Values estimated by a neural network for known or invented materials

ML-r2SCAN run on rhombohedral La₆SO₁₂(101̄4) surface (space group R3̄, no. 148), from the bulk band edges finished: ionization potential = 4.95 eV
ML-HSE06 run on hexagonal AlP(112̄0) surface (space group P6₃mc, no. 186), from the bulk band edges finished: ionization potential = 6.12 eV
ML-HSE06 run on orthorhombic VMnRb₂S₄(001) surface (space group Fddd, no. 70), from the bulk band edges finished: ionization potential = 4.55 eV
ML-HSE06 run on tetragonal W₂CdLa₂Ba₂O₁₂(111) surface (space group P4/mmm, no. 123), from the bulk band edges finished: ionization potential = 6.42 eV
ML-HSE06 run on LaCd2Cu2S6 (space group P1), (-135) surface, from the bulk band edges finished: ionization potential = 5.89 eV
ML-HSE06 run on cubic Ga₃Li₄Ge₃Se₁₂Br(110) surface (space group P4̄3n, no. 218), from the bulk band edges finished: ionization potential = 6.93 eV
ML-HSE06 run on La4FeOS6 (space group P63mc), (11-20) surface, from the bulk band edges finished: ionization potential = 5.45 eV
ML-HSE06 run on trigonal SiSe₂O₆(011̄2) surface (space group P3̄, no. 147), from the bulk band edges finished: ionization potential = 8.79 eV
ML-r2SCAN run on rhombohedral GaYO₃(101̄1) surface (space group R3̄c, no. 167), from the bulk band edges finished: ionization potential = 6.35 eV
ML-r2SCAN run on orthorhombic Ga₂CaO₄(111) surface (space group Cmcm, no. 63), from the bulk band edges finished: ionization potential = 6.04 eV
ML-r²SCAN+rVV10 run on tetragonal PrRbTe₄(100) surface (space group P4/nbm, no. 125), from the bulk band edges (remark: 4f levels left out) finished: ionization potential = 4.20 eV
ML-r2SCAN run on monoclinic AgSbSeO₂F₆(110) surface (space group P2₁, no. 4), from the bulk band edges finished: ionization potential = 7.76 eV
ML-HSE06 run on LiAlTe2 (space group I4/mcm), (100) surface, from the bulk band edges finished: ionization potential = 6.14 eV
ML-r²SCAN+rVV10 run on monoclinic Al₂InSb₃(010) surface (space group Cc, no. 9), from the bulk band edges finished: ionization potential = 4.96 eV
ML-HSE06 run on orthorhombic CoBa₂O₄(100) surface (space group Pnma, no. 62), from the bulk band edges finished: ionization potential = 4.94 eV
ML-HSE06 run on monoclinic CrSeO₃F(001) surface (space group P2₁/c, no. 14), from the bulk band edges finished: ionization potential = 8.35 eV
ML-r2SCAN run on tetragonal AlZn₂PN₄(110) surface (space group I4̄, no. 82), from the bulk band edges finished: ionization potential = 6.32 eV
ML-HSE06 run on rhombohedral CuLiO₂(022̄1) surface (space group R3̄m, no. 166), from the bulk band edges finished: ionization potential = 7.17 eV
ML-HSE06 run on monoclinic VSr₂N₃(110) surface (space group C2/c, no. 15), from the bulk band edges finished: ionization potential = 3.11 eV
ML-HSE06 run on monoclinic Rb₂B₂S₇(101̄) surface (space group C2/c, no. 15), from the bulk band edges finished: ionization potential = 5.47 eV
ML-HSE06 run on Sr4Ni3O9 (space group P321), (10-10) surface, from the bulk band edges finished: ionization potential = 4.83 eV
ML-r2SCAN run on Ni2GeS4 (space group Pnma), (210) surface, from the bulk band edges finished: ionization potential = 5.93 eV
ML-r²SCAN+rVV10 run on orthorhombic ZnRb₂Cl₄(010) surface (space group Pnma, no. 62), from the bulk band edges finished: ionization potential = 7.41 eV
ML-r2SCAN run on orthorhombic Pd₃Sn₂O₈(110) surface (space group Pbam, no. 55), from the bulk band edges finished: ionization potential = 6.14 eV
ML-r²SCAN+U run on orthorhombic VMgO₃(010) surface (space group Cmcm, no. 63), from the bulk band edges finished: ionization potential = 6.37 eV
ML-HSE06 run on Tl2Ba4O7 (space group P-1), (01-1) surface, from the bulk band edges finished: ionization potential = 4.39 eV
ML-HSE06 run on trigonal Ba₃As₂S₈(101̄0) surface (space group P3̄m1, no. 164), from the bulk band edges finished: ionization potential = 5.56 eV
ML-HSE06 run on cubic SrS(110) surface (space group Fm3̄m, no. 225), from the bulk band edges finished: ionization potential = 5.23 eV
ML-HSE06 run on monoclinic SnHgAg₂Te₂S₂(051) surface (space group C2, no. 5), from the bulk band edges finished: ionization potential = 5.76 eV
ML-r²SCAN+U run on monoclinic CoSnS₂O₈(001) surface (space group C2/m, no. 12), from the bulk band edges finished: ionization potential = 6.33 eV
ML-r²SCAN+rVV10 run on monoclinic GaZnAgS₃(010) surface (space group Cm, no. 8), from the bulk band edges finished: ionization potential = 5.65 eV
ML-HSE06 run on triclinic Ta₂FeAgO₇(011̄) surface (space group P1̄, no. 2), from the bulk band edges finished: ionization potential = 7.50 eV